Surrogate-model predictions

Calculations on interstitial Hf and the V_O defect side by side in monoclinic HfO2 (P21/c) with ML-estimated HSE06 (remark: shallow levels aren't counted) yield a 0/-1 level relative to the VBM of 5.13 eV.
Calculations on C at a site normally held by Si and one K atom in place of a host Si atom side by side in 3C-SiC (F-43m) with surrogate HSE06 (remark: shallow levels aren't counted) yield a -1/-2 level, VBM-referenced of 1.57 eV.
Calculations on N at a site normally held by O next to the Re_Al substitutional defect in alpha-Al2O3 with ML-estimated HSE06 (remark: shallow levels aren't counted) yield a thermodynamic -2/-3 level above the valence band of 7.95 eV.
Calculations on a Re_Ga substitution paired with a N atom at an interstitial site in zinc-blende GaAs with ML-predicted HSE06 (remark: shallow levels aren't counted) yield a thermodynamic charge transition level (+1/0) from the valence band of 0.73 eV.